formula  functional  remark  result
As12Te88 glass  ML-HSE  a learned potential made the glass  estimated band gap (tail states excluded) 1.13 eV
Ti0.57Al0.32Si0.11O1.84 glass  ML-r²SCAN  a learned potential made the glass  estimated bandgap with tail states 2.91 eV
S35Sb8Se49Te8 glass  ML-HSE  a learned potential made the glass  estimated band gap (tail states excluded) 1.93 eV
Ge20Sb28Se27Te25 glass  ML-r²SCAN+D3  a learned potential made the glass  estimated band gap (tail states excluded) 1.13 eV